Surrogate-model predictions

At the surrogate HSE06 level, a complex of a vacant Hf site and a Cr atom at an interstitial site in monoclinic HfO2 (remark: shallow levels aren't counted) shows a ε(+1/0) above the valence band maximum of 1.78 eV.